A fitted model's guesses for materials that may not exist (not simulated directly)

| Crystal | Theory | Remark | Result |
|---|---|---|---|
| junction between NaSbO3 and Na0.5Ag0.5NbO3, coherently strained to (001)-oriented Ba0.5Pb0.5TiO3 | an ML model of a dielectric-dependent hybrid with spin–orbit coupling | this method failed a lab check | valence band offset E_v(NaSbO3) − E_v(Na0.5Ag0.5NbO3) -1.22 eV |
| junction between NaSbO3 and Sr0.5Pb0.5Hf0.5Ti0.5O3, coherently strained to (001)-oriented Sr0.5Pb0.5SnO3 | an ML model of a dielectric-dependent hybrid with spin–orbit coupling | this method failed a lab check | valence band offset E_v(NaSbO3) − E_v(Sr0.5Pb0.5Hf0.5Ti0.5O3) -1.38 eV |
| junction between KTaO3 and SrSnO3, coherently strained to (001)-oriented KNb0.5Sb0.5O3 | an ML model of a dielectric-dependent hybrid with spin–orbit coupling | this method failed a lab check | valence band offset E_v(KTaO3) − E_v(SrSnO3) 0.49 eV |
| K0.5Ag0.5TaO3/SrZr0.25Hf0.75O3 on SrSnO3(001) | an ML model of a dielectric-dependent hybrid with spin–orbit coupling | this method failed a lab check | valence band offset E_v(K0.5Ag0.5TaO3) − E_v(SrZr0.25Hf0.75O3) 0.65 eV |
| junction between β-Al0.5In0.25Ga1.25O3 and β-Al1.25In0.25Ga0.5O3, coherently strained to (001)-oriented β-Ga2O3 | an ML model of a dielectric-dependent hybrid with spin–orbit coupling | this method failed a lab check | valence band offset E_v(β-Al0.5In0.25Ga1.25O3) − E_v(β-Al1.25In0.25Ga0.5O3) 0.29 eV |
| junction between CaZrO3 and LaAl0.25Sc0.75O3, coherently strained to (001)-oriented PbSnO3 | an ML model of a dielectric-dependent hybrid with spin–orbit coupling | this method failed a lab check | valence band offset E_v(CaZrO3) − E_v(LaAl0.25Sc0.75O3) -0.52 eV |
| NaTaO3/K0.5Ag0.5NbO3 on SrTiO3(001) | an ML model of a dielectric-dependent hybrid with spin–orbit coupling | this method failed a lab check | valence band offset E_v(NaTaO3) − E_v(K0.5Ag0.5NbO3) -0.85 eV |
| junction between SrZrO3 and Ba0.5Sr0.5TiO3, coherently strained to (001)-oriented CaZrO3 | an ML model of a dielectric-dependent hybrid with spin–orbit coupling | this method failed a lab check | valence band offset E_v(SrZrO3) − E_v(Ba0.5Sr0.5TiO3) -0.87 eV |
| junction between Sr0.5Pb0.5Hf0.25Ti0.75O3 and Ba0.5Ca0.5Sn0.75Ti0.25O3, coherently strained to (001)-oriented Ba0.5Sr0.5Hf0.25Sn0.75O3 | an ML model of a dielectric-dependent hybrid with spin–orbit coupling | this method failed a lab check | valence band offset E_v(Sr0.5Pb0.5Hf0.25Ti0.75O3) − E_v(Ba0.5Ca0.5Sn0.75Ti0.25O3) 1.28 eV |
| junction between Ba0.5Pb0.5TiO3 and K0.5Na0.5SbO3, coherently strained to (001)-oriented Ba0.5Pb0.5TiO3 | an ML model of a dielectric-dependent hybrid with spin–orbit coupling | this method failed a lab check | valence band offset E_v(Ba0.5Pb0.5TiO3) − E_v(K0.5Na0.5SbO3) 1.45 eV |
| junction between β-AlGaO3 and β-Ga2O3, coherently strained to (001)-oriented β-Al0.75In0.25GaO3 | an ML model of a dielectric-dependent hybrid with spin–orbit coupling | this method failed a lab check | valence band offset E_v(β-AlGaO3) − E_v(β-Ga2O3) -0.10 eV |
| junction between PbZr0.25Ti0.75O3 and Sr0.5Pb0.5TiO3, coherently strained to (001)-oriented KNbO3 | an ML model of a dielectric-dependent hybrid with spin–orbit coupling | this method failed a lab check | valence band offset E_v(PbZr0.25Ti0.75O3) − E_v(Sr0.5Pb0.5TiO3) -0.02 eV |
| β-Al0.75In0.5Ga0.75O3/β-Al0.75Ga1.25O3 on β-In0.25Ga1.75O3(010) | an ML model of a dielectric-dependent hybrid with spin–orbit coupling | this method failed a lab check | valence band offset E_v(β-Al0.75In0.5Ga0.75O3) − E_v(β-Al0.75Ga1.25O3) -0.02 eV |
| junction between Sr0.5Pb0.5HfO3 and BiAl0.25Sc0.75O3, coherently strained to (001)-oriented KTaO3 | an ML model of a dielectric-dependent hybrid with spin–orbit coupling | this method failed a lab check | valence band offset E_v(Sr0.5Pb0.5HfO3) − E_v(BiAl0.25Sc0.75O3) -0.04 eV |
| junction between β-Al0.25In0.5Ga1.25O3 and β-(In0.25Ga0.75)2O3, coherently strained to (−201)-oriented β-Al1.5In0.25Ga0.25O3 | an ML model of a dielectric-dependent hybrid with spin–orbit coupling | this method failed a lab check | valence band offset E_v(β-Al0.25In0.5Ga1.25O3) − E_v(β-In0.5Ga1.5O3) 0.04 eV |
| junction between PbHf0.5Ge0.5O3 and PbSnO3, coherently strained to (001)-oriented SrHf0.5Ti0.5O3 | an ML model of a dielectric-dependent hybrid with spin–orbit coupling | this method failed a lab check | valence band offset E_v(PbHf0.5Ge0.5O3) − E_v(PbSnO3) 0.23 eV |